Estimates, from a fitted model

ML-estimated compression modulus [GPa]:
Al2NaO12P3Zn is 98
GaNNi3 is 186
K6RbMn3InTe8 is 17.5
K2OsO4 is 54
CaScSi4N7 is 195
FeN2 (iron dinitride) is 233
P4H4BrNO6 is 18.3
CNbScTi is 133
As7Li3Mo3 is 77
InMn3 is 70
Mg3Se8V2 is 37.2
Im-3 As12Fe4Hf is 130
Pnma HoMnS3 is 77
Nb0.8Ta0.2B1.97 is 300
CuIn2Te4 is 30.5
NbPd2 is 205